Estimated by a model fitted to DFT

wurtzite ZnO [P6₃mc, No. 186], complex formed by Al at the Zn position and Zr at the Zn position by ML-DFT-HSE06 => binding energy of the complex ((Al_Zn–Zr_Zn)³⁺ from Al_Zn⁺ + Zr_Zn²⁺, energy cost of separating the pair) -0.87 eV
bromellite (BeO), complex formed by Ga at the Be position and Se at the O position by ML-estimated DFT-HSE06 => binding energy of the complex (p-type limit, E_F = E_v, energy cost of separating the pair) -1.29 eV